Wherever a method is named below, the value is a machine-learned estimate of what it would give, not a calculation or measurement. Some random noise has been added.

Density functional theory with ML-predicted r2SCAN+rVV10 puts the relaxed separation energy per unit area for the Ag(111)-on-C-terminated tungsten carbide-type WC(0001) interface carrying fluorine at 0.14 monolayer coverage (remark: this method has passed no lab check, and failed one on pairs that react) at 1.93 J/m².
Within the ML-predicted r2SCAN+rVV10 approximation, the separation energy per unit area (after relaxation, impurity kept on the side that minimizes the energy) for Y(0001) on rock salt-type HfC(001) with 8.4e14 atoms/cm² of fluorine where the two meet (remark: this method has passed no lab check, and failed one on pairs that react) takes the value 1.8 J/m².
In this work, the work of separation for the Cu(111)/Al2O3(11-20) (corundum type) interface after the addition of a sheet density of 2.8e14 chlorine atoms per cm² (remark: this method failed a lab check: a work of adhesion's change between two substrates) at the ML-predicted r2SCAN+rVV10 level is about 0.5 J/m².
With ML-predicted r²SCAN, the work of separation after relaxation for the W(110)/orthorhombic perovskite-type CaZrO3(001) interface after the addition of 1/2 ML of chlorine (remark: not checked against measurements) is 0.2 J/m².
Property: relaxed work of separation (cost per unit area of detaching the film, with the impurity on the more favourable face); system: the interface between Pd(001) and tungsten carbide-type MoC(10-10) containing 2.7 sulfur atoms per square nanometre (remark: not checked against measurements); ML-predicted r²SCAN value: 2.1 J/m².
Estimated relaxed adhesion energy (work per area to split the interface, minimized over which surface keeps the impurity) for Ga(010) on molybdenum disilicide-type WSi2(101) with 12.3 oxygen atoms per square nanometre between them (remark: not checked against measurements) (ML-predicted r²SCAN): 0.9 J/m².
For the Cd(0001)-on-rhenium diboride-type ReB2(10-10) interface carrying hydrogen at 5.6 atoms per nm² (remark: this method has passed no lab check, and failed one on pairs that react), the relaxed adhesion energy (work per area to split the interface, minimized over which surface keeps the impurity) expected from ML-predicted r2SCAN+rVV10 is 1.8 J/m².
Note on Co(0001)/Al-terminated 211 MAX-type V2AlC(0001) with a sheet density of 1.2e15 hydrogen atoms per cm² between film and substrate (remark: this method has passed no lab check, and failed one on pairs that react): separation energy per unit area (after relaxation, impurity kept on the side that minimizes the energy) with ML-predicted r2SCAN+rVV10 is 2.5 J/m².
